Values estimated by a neural network for real and hypothetical materials (not calculations):

a-Si-Y-O-N (cation ratio Si:Y = 91:9, N/(N+O) = 0.18)
functional: ML-r2SCAN
remark: a learned potential made the glass
predicted gap with tail states: 3.81 eV

a-Si-Sc-Ta-O-N (cation ratio Si:Sc:Ta = 53:27:20, N/(N+O) = 0.25)
functional: ML-HSE06
remark: a learned potential made the glass
predicted gap with tail states: 3.98 eV

a-Si–As–Sb (18 at.% Si, 74 at.% As and 8 at.% Sb)
functional: ML-HSE06
remark: a learned potential made the glass
predicted gap without tail states: 1.73 eV

a-Si-Al-Y-O-N (cation ratio Si:Al:Y = 37:35:28, N/(N+O) = 0.06)
functional: ML-r2SCAN
remark: a learned potential made the glass
predicted gap with tail states: 4.04 eV

a-Ga–As–Te (8 at.% Ga, 15 at.% As and 77 at.% Te)
functional: ML-r2SCAN+D3
remark: a learned potential made the glass
predicted gap without tail states: 0.91 eV

amorphous silicon tantalum oxide (Ta/(Si+Ta) = 0.15)
functional: ML-HSE06
remark: a learned potential made the glass
predicted gap with tail states: 5.67 eV

a-Y-Si-Ti-O-N (cation ratio Y:Si:Ti = 51:45:4, N/(N+O) = 0.15)
functional: ML-HSE06
remark: a learned potential made the glass
predicted gap with tail states: 4.23 eV

a-ScAlTaOx (Sc:Al:Ta = 40:37:23)
functional: ML-HSE06
remark: a learned potential made the glass
predicted gap with tail states: 5.08 eV

a-Ge–Si–Te (49 at.% Ge, 7 at.% Si and 44 at.% Te)
functional: ML-r2SCAN+D3
remark: a learned potential made the glass
predicted gap without tail states: 1.03 eV

amorphous La52Si48 oxynitride with 19% N
functional: ML-r2SCAN
remark: a learned potential made the glass
predicted gap with tail states: 3.48 eV

amorphous silicon tantalum oxide (Ta/(Si+Ta) = 0.04)
functional: ML-r2SCAN
remark: a learned potential made the glass
predicted gap with tail states: 4.99 eV

a-SiYLaOx (Si:Y:La = 57:38:5)
functional: ML-r2SCAN
remark: a learned potential made the glass
predicted gap with tail states: 4.63 eV

amorphous La51Al35Si14 oxide
functional: ML-r2SCAN
remark: a learned potential made the glass
predicted gap with tail states: 4.22 eV

a-Si-Sr-Sc-O-N (cation ratio Si:Sr:Sc = 65:21:14, N/(N+O) = 0.3)
functional: ML-HSE06
remark: a learned potential made the glass
predicted gap with tail states: 4.36 eV

amorphous Sb73Al19Mg8 oxide
functional: ML-HSE06
remark: a learned potential made the glass
predicted gap with tail states: 3.64 eV

a-La-Ti-Mg-O-N (cation ratio La:Ti:Mg = 91:4:5, N/(N+O) = 0.33)
functional: ML-HSE06
remark: a learned potential made the glass
predicted gap with tail states: 3.01 eV

a-Si-Sc-O-N (cation ratio Si:Sc = 72:28, N/(N+O) = 0.38)
functional: ML-HSE06
remark: a learned potential made the glass
predicted gap with tail states: 4.19 eV

a-Ge–Si–As–Se (7 at.% Ge, 3 at.% Si, 25 at.% As and 65 at.% Se)
functional: ML-HSE06
remark: a learned potential made the glass
predicted gap without tail states: 2.34 eV

a-As–Sb–Se (28 at.% As, 24 at.% Sb and 48 at.% Se)
functional: ML-r2SCAN+D3
remark: a learned potential made the glass
predicted gap without tail states: 1.44 eV

a-Ge–Si–S (47 at.% Ge, 15 at.% Si and 38 at.% S)
functional: ML-HSE06
remark: a learned potential made the glass
predicted gap without tail states: 1.88 eV

a-Si-La-O-N (cation ratio Si:La = 69:31, N/(N+O) = 0.4)
functional: ML-HSE06
remark: a learned potential made the glass
predicted gap with tail states: 4.27 eV

amorphous As17Si18Te49Se16
functional: ML-HSE06
remark: a learned potential made the glass
predicted gap without tail states: 1.72 eV

a-As–S (23 at.% As and 77 at.% S)
functional: ML-r2SCAN+D3
remark: a learned potential made the glass
predicted gap without tail states: 2.20 eV

a-Si-Mg-O-N (cation ratio Si:Mg = 93:7, N/(N+O) = 0.05)
functional: ML-r2SCAN
remark: a learned potential made the glass
predicted gap with tail states: 4.36 eV